monolayer SnS/ZrTe$_{2}$ | ML-r2SCAN+rVV10 with HSE06 band edges (remark: this method failed a lab check) | Φ$_{Bn}$ 1.76 eV
Sc2Mo3O12 in R-3m, at 300 K | ML-r²SCAN | lattice thermal conductivity without isotope scattering 1.32 W/m-K
monolayer MoSi$_{2}$N$_{4}$/Mo (110) | ML-r2SCAN+rVV10 with HSE06 band edges (remark: this method failed a lab check) | Φ$_{Bn}$ -0.05 eV
BaEuS2 in P4/nmm, (111) surface | ML-r²SCAN | surface energy σ 0.53 J/m2